Estimates, from a fitted model

# ML-estimated formation enthalpy [eV/atom]; ML-estimated total thermal conductivity [W/(m K)]; ML-estimated melting point [K]
B2TiAl is -0.71, 52, 2287
H3MoN3 is -0.14, 4.05, 581
TlCl3 is -0.8, 0.77, 437
Rb2MnBrCl3 is -1.9, 0.95, 843
Cs2LaNaF6 is -3.6, 0.96, 1152
Co1.15GeRu0.1 is -0.21, 8.7, 1310
Re0.22W0.78O3 is -2.0, 4.39, 1432
germanous oxide is -1.4, 6.4, 1023
YAg3O3 is -1.5, 1.22, 1334
orthorhombic Zr2.4V0.6B4 (Immm, #71) is -0.9, 48.0, 2935
HCdI is -0.29, 1.04, 492
ordered W0.5Mo0.5O3 is -2.1, 4.70, 1352
HfS is -1.6, 22.7, 2474
hexagonal Ru0.53V0.47 (P6_3/mmc, #194) is -0.23, 19.1, 1932
CaBi2CuO5 is -1.6, 2.00, 1321
Hf5As3 is -1.0, 3.84, 2412